Estimates, from a fitted model

ML-estimated total thermal conductivity [W/(m K)]:
Na2YScF8 (sodium yttrium scandium fluoride) 3.37
Cd0.94Be0.06Te (cadmium beryllium telluride) 2.44
Cu0.45Ag0.5Ga0.4In0.6Te2 1.50
Ba1.98Sr0.02NiIn2O6 2.16
CaNi3O4 (calcium nickel oxide) 11.4
ordered MnSe0.5S0.5 3.27
InCl3 1.69
MnAsS3 2.80
Ir0.833Rh0.147Sb0.9Zr1.12 6.0
Pd0.75Sn0.25O2 (palladium tin oxide) 23.0
Ag3TaS3.9Se0.1 0.79
InAs0.68P0.32 14.2
Ca3ZnTiS6 (calcium zinc titanium sulfide) 0.95
RbAg5Te3 (rubidium silver telluride) 0.193
InICl8 0.67
Rb0.95Li0.05F (rubidium lithium fluoride) 1.34